Estimated by a model fitted to DFT

| crystal | system | theory | migration barrier [eV] |
|---|---|---|---|
| polar orthorhombic hafnium dioxide | diffusion of the Se_O-v_O complex, q=0 | surrogate hybrid DFT (HSE06) | 3.06 |